ML estimates for known or invented materials (not simulated directly)

crystal & symmetry & method & result \\
\hline
AsSeH & #11 & ML-r²SCAN+rVV10 and r²SCAN & wavenumber ν̃ of the most intense IR line 608 cm^-1 \\
CsH$_{8}$C$_{8}$S$_{5}$ & #1 & ML-r²SCAN+rVV10 & Young's modulus 13 GPa \\
Zr2Au2Sn & P-3m1 & ML-r2SCAN & ε″ (interband, 0.5 eV) 45 \\
CaCoRuO6 & P312 & ML-r²SCAN+U shifted to the HSE06 gap & index of refraction at 589 nm for light polarized perpendicular to the c-axis 3.2 \\